Estimates for ideal, clean interfaces

Calculations on P-6m2 WC(10-11) on Pm-3m AuZn(100) with estimated r2SCAN+rVV10 yield a work of separation of 3.16 J/m². Calculations on Pm-3m BaNbO3(110)/I41md NbAs(001) with estimated r2SCAN+rVV10 yield a work of separation of 2.53 J/m². With estimated r2SCAN+rVV10, we obtain for Fddd TiSi2(010)/I222 Ag2BaSnSe4(010) (remark: this method failed a lab check: work of separation) a work of separation of 1.17 J/m². Calculations on I4/mcm Ni2B(211)/Cmcm YSi(001) with estimated r2SCAN+rVV10 yield a work of separation of 3.05 J/m². Calculations on Pnma PtSi(101)/Pm-3n Nb3Au(110) with estimated r2SCAN+rVV10 yield a work of separation of 4.28 J/m². Calculations on Fm-3m Rh(111)/Pm-3m Cu3Au(111) with estimated r2SCAN+rVV10 yield a work of separation of 4.09 J/m². With estimated r2SCAN+rVV10, we obtain for a film of Mg(0001) on tetragonal zirconia-structured ZrO2(101) (remark: this method failed a lab check: a work of adhesion's change between two substrates) a work of separation of 0.75 J/m². With estimated r2SCAN+rVV10, we obtain for Pm-3m ThRh3(100)/I4/mcm TlInSe2(110) (remark: this method failed a lab check: work of separation) a work of separation of 2.65 J/m². Calculations on Fd-3m ZrMo2(111) on Fm-3m Ca(100) with estimated r2SCAN+rVV10 yield a work of separation of 2.25 J/m². With estimated r2SCAN+rVV10, we obtain for P42/nmc Nb4O5(101)/P42/mnm SnO2(110) (remark: this method failed a lab check: work of separation) a work of separation of 2.22 J/m². Calculations on F-43m CdTe(111)B/R-3m La2GeI2(0001) with estimated r2SCAN+rVV10 yield a work of separation of 0.24 J/m². With estimated r2SCAN+rVV10, we obtain for Pmn21 TaIrTe4(001)/Cmcm Hf3AlN(001) a work of separation of 1.5 J/m². Calculations on Im-3m Nb(100)/I4/mcm Ni2B(101) with estimated r2SCAN+rVV10 yield a work of separation of 4.94 J/m². With estimated r2SCAN+rVV10, we obtain for P3121 IrGe4(10-11)/Fm-3m SnF3(100) (remark: this method failed a lab check: work of separation) a work of separation of 0.41 J/m². Calculations on a film of Pb(111) on VB(101) with estimated r2SCAN+rVV10 (remark: this method has passed no lab check, and failed one on pairs that react) yield a work of separation of 1.87 J/m². Calculations on Cmc21 BaMgF4(010)/R3m BaTiO3(11-20) with estimated r2SCAN+rVV10 yield a work of separation of 0.96 J/m².